Neural-network predictions for possibly hypothetical materials

With ML-r2SCAN, against HSE06's band edges, we obtain for H_i in NaLiB12C2 (Imma, orthorhombic) a depth of the defect's deepest level from the nearer band edge of 1.06 eV.